Estimates, from a fitted model

# ML-estimated indentation hardness [GPa]; ML-estimated bulk modulus [GPa]; ML-estimated thermal conductivity κ [W/(m K)]
Rb-Mo-Pt compound RbMoPt3 3.66, 100, 11.3
chromium tin nitride (Cr2SnN) 3.69, 130, 12.9
Si2H 4.89, 31, 18.1
Ba4Ir2.9Sb0.1Se10 2.50, 47, 0.73
hafnium iridium germanide (HfIrGe2) 5.1, 170, 6.4
MnSn0.1667Zn0.125Co0.0417C0.3333 7.3, 130, 4.48
CoIO3 [P213, no. 198] 5.1, 68, 1.94
strontium iron niobium oxide (Sr2FeNbO6) [Fm-3m, no. 225] 8.4, 170, 3.72
TiBeO3 10.4, 190, 9.5
Nb2ZnSi2O10 10.4, 150, 2.15
iron telluride (FeTe4) [Pnnm, no. 58] 1.52, 46, 1.42
CrZrFeCoNi 5.5, 150, 12.1
Bi1.5Sb0.5Pt 4.99, 120, 2.31
samarium tantalum silicide (Sm2Ta2Si3) [C2/m, no. 12] 9.1, 130, 8.7
Pt-Rh compound Pt0.18Rh0.82 [Fm-3m, no. 225] 0.98, 260, 106
Sr-Rh-Mg compound SrRhMg 2.64, 49, 24.2
OsAs0.25Ge0.75 [P-6m2, no. 187] 9.6, 220, 9.9
YGe12 5.3, 74, 13.8
CaZn2CdGeP4 5.6, 64, 1.88
cesium sodium germanide (Cs2Na2Ge) 0.73, 10, 0.59
Cu-Ni-Pd-Au compound Cu2Ni3Pd2Au3 2.73, 170, 76
strontium cobalt indium germanide (SrCo4In2Ge4) 6.6, 100, 8.7
NbMoAsW 8.1, 240, 26.1
titanium germanide (TiGe) 8.4, 130, 7.8